ML-r2SCAN with HSE06 band edges predicts that Hf2Cu/GaAs(001) (remark: this method failed a lab check) has a hole Schottky barrier of 0.8 eV. ML-r2SCAN+rVV10 with HSE06 band edges predicts that orthorhombic Ag3Sn(100)/cubic BP(110) (remark: this method failed a lab check) has a hole Schottky barrier of 0.7 eV. ML-r2SCAN+rVV10 gives ordered CsSrZn0.6Hg0.4Br2Cl3 (C2/c) a mdh* of 8 m_0. ML-r2SCAN gives InIr2Sr2 (P2/m) a binding energy per atom relative to free atoms (SOC included) of 4.1 eV per atom. ML-r2SCAN predicts that CaZrRh (P4/nmm) has a bare Drude plasma energy of 3.1 eV. ML-r2SCAN+U gives CaFeO12P3Zr (R3c) a max. atomic-sphere spin moment ms of 4.1 μB. ML-r2SCAN+rVV10 gives C14H18Cl2Br2O2 (P-1) a slope of Eg versus pressure of -90 meV/GPa. ML-r2SCAN+rVV10 gives Cmcm YSi(010) on Pnnm PtGe2(110), fit 3 a contact potential difference of -2.0 eV. ML-r2SCAN+rVV10 gives Pm-3m Ti3InN(100) on Im-3m W(110) a minimum atom–atom distance between film and substrate of 2.2 angstrom. ML-r2SCAN predicts that Ge3Mn5Zn (P6122) has a DOS at EF of 0.43 per eV per atom. ML-r2SCAN predicts that BaSr3Be3F14 (P-62m) has a maximum piezoelectric strain constant in shear of 11 pC/N. ML-r2SCAN+rVV10 and r2SCAN predicts that As2In2Na3Sb (I-42d) has an electron polaron coupling constant α of 0.23.